(001)-oriented triclinic TiZr$_3$O$_8$ surface in P1
functional: ML-DFT (r2SCAN)
ionization potential: 7.6 eV

(101)-oriented orthorhombic Sc$_2$ZnTe$_4$ surface in Pnma
functional: ML-DFT (r2SCAN)
ionization potential: 5.2 eV

(011)-oriented orthorhombic V$_4$FeGd$_3$O$_{16}$ surface in C222
functional: ML-r²SCAN+U
ionization potential: 7.3 eV

(10$\bar{1}$2)-oriented trigonal Ho$_2$TeSe$_2$ surface in P$\bar{3}$m1
functional: ML-DFT (r2SCAN)
remark: 4f levels left out
ionization potential: 5.4 eV

Li3SbSe2Te2 in Pmn21, (010) surface
functional: ML-r²SCAN+rVV10
ionization potential: 5.7 eV

Ho2Si2O7 in P21/c, (010) surface
functional: ML-r²SCAN+U
remark: 4f levels left out
ionization potential: 7.0 eV

LiAg3Cu12O8 in R-3m, (0001) surface
functional: ML-r²SCAN+U
ionization potential: 5.4 eV

(110)-oriented cubic Y$_2$Ce$_2$O$_7$ surface in Fd$\bar{3}$m
functional: ML-DFT (r2SCAN)
ionization potential: 5.4 eV

(110)-oriented B3 magnesium oxide surface
functional: ML-DFT (r2SCAN)
ionization potential: 5.8 eV

(20$\bar{1}$)-oriented monoclinic Ba$_3$Ge$_7$Pb$_7$O$_{15}$ surface in Cc
functional: ML-DFT (r2SCAN)
ionization potential: 4.2 eV

hexagonal sodium orthovanadate (Na$_3$VO$_4$) in P6$_3$mc, (10$\bar{1}$0) slab
functional: ML-DFT (r2SCAN)
ionization potential: 5.1 eV

(10$\bar{1}$0)-oriented hexagonal Li$_3$Y$_3$B$_4$O$_{12}$ surface in P6$_3$mc
functional: ML-r²SCAN+rVV10
ionization potential: 5.7 eV

Mg2Sc2O5 in P-1, (012) surface
functional: ML-DFT (r2SCAN)
ionization potential: 5.8 eV

(010)-oriented monoclinic InZnAgSe$_3$ surface in Cm
functional: ML-r²SCAN+rVV10
ionization potential: 5.8 eV

CaZnCdP2(131) surface in P2_1/c
functional: ML-DFT (r2SCAN)
ionization potential: 4.2 eV

(0001)-oriented trigonal Hf$_2$CsN$_3$ surface in P$\bar{3}$m1
functional: ML-DFT (r2SCAN)
ionization potential: 1.2 eV